Machine-learning estimates, not calculations

formula, functional, remark, work of separation [J/m²]
I4/m Nb5Se4(100) on Fm-3m HfO2(110), surrogate r2SCAN+rVV10, this method failed a lab check: work of separation, 0.85
Pa-3 PdAs2(100) grown on Pm-3m Ti3InN(110), surrogate r2SCAN+rVV10, -, 3.46
Pm-3m BaSnO3(110) grown on R-3m NaInSe2(01-12), surrogate r2SCAN+rVV10, -, 0.71
C2/m Ta2Te3(20-1) grown on Pm-3n Cr3Si(100), surrogate r2SCAN+rVV10, -, 1.36
P3_221 SiO2(10-11) grown on Aea2 Si2CN4(100), surrogate r2SCAN+rVV10, -, 3.27
Pm-3m NiAl(111) grown on Fm-3m BaTe(100), surrogate r2SCAN+rVV10, this method failed a lab check: work of separation, 1.1
I4/mmm WSi2(110) grown on Pm-3m HoHg(111), surrogate r2SCAN+rVV10, -, 2.81
P6/mmm YSi2(11-20) grown on Pm-3m BaNbO3(100), surrogate r2SCAN+rVV10, -, 1.52